Output of a DFT surrogate for possibly hypothetical materials:

Y2CoBP2O11 (P1)
functional: ML-r2SCAN
mass per unit volume: 4.2 g/cc

cerium(111)/zinc aluminate (001)
functional: ML-r2SCAN+rVV10
remark: this method failed a lab check
effective work of adhesion min(W_sep, 2γ_metal): 1.4 J/m²